Estimated by a model fitted to DFT

We ran ML-estimated HSE06 on substitutional sulfur on the carbon sublattice beside platinum replacing a silicon atom in 4H-SiC (space group P63mc) (remark: shallow levels aren't counted) and found that its transition level above valence band (+1/0) is 1.43 eV.
We ran ML-HSE06 on a complex of Ba at a Zr site and interstitial Ni in monoclinic ZrO2 (remark: shallow levels aren't counted) and found that its -1/-2 ionization level above the VBM is 3.56 eV.